Surrogate-model predictions

The Cu-Li pair (Cu<sub>i</sub>–Li<sub>i</sub>) in wurtzite gallium nitride in P6<sub>3</sub>mc was studied in estimated hybrid DFT (HSE06), where its E<sub>bind</sub> (> 0 is attractive) for neutral defects equals 1.09 eV.